compound; functional; remark; work of adhesion (at most twice the metal's surface energy) [J/m²]
Tl(0001) on top of SnO2-terminated BaSnO3(001); ML-r²SCAN+rVV10; this method failed a lab check; 0.95
K(110) on top of MoB2(10−14); ML-r²SCAN+rVV10; this method failed a lab check; 0.263
Be(0001) on Pd2Si(10−11) (Fe2P structure); ML-r²SCAN+rVV10; this method failed a lab check; 2.52
Li(110) on top of Y2Si2O7(110); ML-r²SCAN+rVV10; this method failed a lab check; 0.95
Os(0001) on top of anatase-structured TiO2(101); ML-r²SCAN+rVV10; this method failed a lab check; 1.16
K(110) on C-ended W2C(110) (ζ-Fe2N structure); ML-r²SCAN+rVV10; this method failed a lab check; 0.263
CuZn(110) on top of B-terminated MoB2(0001); ML-r²SCAN+rVV10; this method failed a lab check; 2.92
Al(111) on O-ended PtCoO2(0001) (delafossite structure); ML-r²SCAN+rVV10; this method failed a lab check; 2.18
In(101) on La2SiO5(100) (X1 oxyorthosilicate structure); ML-r²SCAN+rVV10; this method failed a lab check; 0.75
Ti(0001) on top of Al-terminated Nb2AlC(0001); ML-r²SCAN+rVV10; this method failed a lab check; 4.08
Na(110) on top of VC(110); ML-r²SCAN+rVV10; this method failed a lab check; 0.54
Pd(001) on top of HfN(110); ML-r²SCAN+rVV10; this method failed a lab check; 4.20
Ti(0001) on top of tetragonal zirconia-structured ZrO2(101); ML-r²SCAN+rVV10; this method failed a lab check; 2.91
Rh(111) on top of PbO(001); ML-r²SCAN+rVV10; this method failed a lab check; 1.15
Pt(001) on N-ended TaN(11−21) (ε-TaN structure); ML-r²SCAN+rVV10; this method failed a lab check; 3.59
K(110) on top of corundum-structured Al2O3(0001); ML-r²SCAN+rVV10; this method failed a lab check; 0.284